Machine-learning estimates, not calculations

| crystal | theory | interface separation energy [J/m²] |
|---|---|---|
| SrTl(100) [Pm3̄m] grown on lanthanum monoselenide (100) [Fm3̄m] | ML-r2SCAN+rVV10 | 1.05 |
| TmIn₃(110) [Pm3̄m] grown on tungsten disilicide (001) [I4/mmm] | ML-r2SCAN+rVV10 | 2.42 |